crystal  space group  case  method  remark  result
monoclinic magnesium calcium oxide (MgCaO₂)  Cm  Mg antisite on the Ca site, at the chemical potential limit most favorable to the defect  ML-r²SCAN with HSE06 band edges  further charges may be stable  formation energy with Fermi level in mid gap 0.32 eV
BaZnAsF  P4/nmm  Fe on Zn's site, in the growth that favours it most  ML-r²SCAN with HSE06 band edges  further charges may be stable  formation energy with Fermi level in mid gap 0.26 eV
monoclinic strontium metasilicate  C2/c  C in an interstitial position  an ML model of the study of a defect (r²SCAN, against HSE06's band edges)  further charges may be stable  defect's formation energy in mid-gap, under the growth that favours it 4.28 eV
C5H9N9O2S  P-1  interstitial O, in the growth that favours it most  ML-r²SCAN with HSE06 band edges  further charges may be stable  formation energy with Fermi level in mid gap 1.66 eV
monoclinic mercury cadmium telluride (Hg₂CdTe₃)  Cc  H in an interstitial position  an ML model of the study of a defect (r²SCAN+rVV10, against HSE06's band edges)  further charges may be stable  defect's formation energy in mid-gap, under the growth that favours it 1.34 eV
BaVCdGaO6  I41md  Ga vacancy, in the growth that favours it most  ML-r²SCAN with HSE06 band edges  further charges may be stable  formation energy with Fermi level in mid gap 2.82 eV
monoclinic Ba₂As₇Br  P2₁/m  H in an interstitial position  an ML model of the study of a defect (r²SCAN, against HSE06's band edges)  further charges may be stable  defect's formation energy in mid-gap, under the growth that favours it 1.43 eV
monoclinic lutetium tantalum oxide (LuTa₃O₉)  P2₁/m  H in an interstitial position  an ML model of the study of a defect (r²SCAN, against HSE06's band edges)  further charges may be stable  defect's formation energy in mid-gap, under the growth that favours it -0.22 eV